Estimates for ideal, clean interfaces

Calculations on the cubic RbCaF3(110)/orthorhombic BaZnOS(110) interface with estimated r2SCAN+rVV10 yield a work of separation of 0.8 J/m². Calculations on the monoclinic Co2Al9(001)/hexagonal AlTi4N3(0001) interface with estimated r2SCAN+rVV10 yield a work of separation of 4.2 J/m². With estimated r2SCAN+rVV10, we obtain for the hexagonal La(0001)/cubic Nb3Sn(111) interface a work of separation of 2.7 J/m². With estimated r2SCAN+rVV10, we obtain for the hexagonal CrSb(10-10)/trigonal Ba3MgNb2O9(11-20) interface (remark: this method failed a lab check: work of separation) a work of separation of 1 J/m². With estimated r2SCAN+rVV10, we obtain for the monoclinic CoGe(001)/tetragonal Cu2CdSiTe4(001) interface (remark: this method failed a lab check: work of separation) a work of separation of 1.6 J/m². Calculations on the rhombohedral BaGeF6(01-12)/TiO2(100) (P42/mnm) interface with estimated r2SCAN+rVV10 yield a work of separation of 0.7 J/m². With estimated r2SCAN+rVV10, we obtain for Cmcm BaPd(010) on P63/mmc PtSn(10-11) a work of separation of 1.8 J/m². With estimated r2SCAN+rVV10, we obtain for the cubic Cs(111)/hexagonal WSe2(0001) interface (remark: this method failed a lab check: work of separation) a work of separation of 0.5 J/m². With estimated r2SCAN+rVV10, we obtain for the rhombohedral Y2C(10-14)/orthorhombic Pt2Ge3(100) interface a work of separation of 2.7 J/m². With estimated r2SCAN+rVV10, we obtain for Pm-3m TiRu(100) on Pmmn TaNi3(010) a work of separation of 6.1 J/m². With estimated r2SCAN+rVV10, we obtain for the tetragonal TiGa3(112)/orthorhombic Cd2GeAs4(001) interface (remark: this method failed a lab check: work of separation) a work of separation of 1.3 J/m². Calculations on the cubic HoTl(111)/cubic CeO2(110) interface with estimated r2SCAN+rVV10 (remark: this method failed a lab check: work of separation) yield a work of separation of 2.3 J/m². Calculations on the cubic V(100)/orthorhombic CaTi2O4(010) interface with estimated r2SCAN+rVV10 yield a work of separation of 3.2 J/m². With estimated r2SCAN+rVV10, we obtain for P-3m1 PdTe2(0001) on P21/m TaSe3(10-2) a work of separation of 0.3 J/m². With estimated r2SCAN+rVV10, we obtain for the hexagonal Ru(10-11)/tetragonal WSi2(001) interface a work of separation of 5.2 J/m². Calculations on a Na(110)/SrHfO3(001) stack with estimated r2SCAN+rVV10 (remark: this method failed a lab check: a work of adhesion's change between two substrates) yield a work of separation of 0.7 J/m². Calculations on the rhombohedral RbLuSe2(0001)/rhombohedral Bi2Se3(0001) interface with estimated r2SCAN+rVV10 yield a work of separation of 0.3 J/m². Calculations on Pt(001) on Ta-ended TaN(0001) (tungsten carbide structure) with estimated r2SCAN+rVV10 (remark: this method has passed no lab check, and failed one on pairs that react) yield a work of separation of 6.9 J/m². Calculations on the cubic Ir2P(111)/orthorhombic InI(010) interface with estimated r2SCAN+rVV10 (remark: this method failed a lab check: work of separation) yield a work of separation of 1.2 J/m². Calculations on Li(110) on CoO-ended PtCoO2(01−11) (delafossite structure) with estimated r2SCAN+rVV10 (remark: this method has passed no lab check, and failed one on pairs that react) yield a work of separation of 2.7 J/m². With estimated r2SCAN+rVV10, we obtain for P42/mnm IrO2(100) on Pnma CaTiO3(001) (remark: this method failed a lab check: work of separation) a work of separation of 2.4 J/m². With estimated r2SCAN+rVV10, we obtain for the tetragonal Ta2Ni(211)/tetragonal FePt(001) interface a work of separation of 6 J/m². With estimated r2SCAN+rVV10, we obtain for P4/mmm CuAu(110) on I4/m Nb4N5(100) a work of separation of 2.3 J/m². Calculations on an Os(0001)/Sr-terminated SrVO3(001) stack with estimated r2SCAN+rVV10 (remark: this method has passed no lab check, and failed one on pairs that react) yield a work of separation of 1.2 J/m². Calculations on the tetragonal BaSrTi2O6(100) [perovskite (110)]/orthorhombic GeF2(011) interface with estimated r2SCAN+rVV10 yield a work of separation of 0.9 J/m². Calculations on I4/mcm SrS2(001) on P63cm YInO3(10-10) with estimated r2SCAN+rVV10 yield a work of separation of 0.7 J/m². Calculations on the trigonal Co2AlSi2(11-20)/orthorhombic SrRuO3(100) interface with estimated r2SCAN+rVV10 yield a work of separation of 2.2 J/m². With estimated r2SCAN+rVV10, we obtain for Pm-3m YMg(110) on Cmcm TaB(111) a work of separation of 3.1 J/m². With estimated r2SCAN+rVV10, we obtain for the tetragonal SrGa4(101)/hexagonal WSe2(0001) interface (remark: this method failed a lab check: work of separation) a work of separation of 0.7 J/m². Calculations on the cubic Cu(110)/tetragonal Hf3Si2(100) interface with estimated r2SCAN+rVV10 yield a work of separation of 3.9 J/m². With estimated r2SCAN+rVV10, we obtain for the cubic TiW(100) [bcc (100)]/hexagonal Dy(0001) interface a work of separation of 3 J/m². Calculations on the cubic PdAs2(100)/tetragonal LaSF(001) interface with estimated r2SCAN+rVV10 (remark: this method failed a lab check: work of separation) yield a work of separation of 0.8 J/m².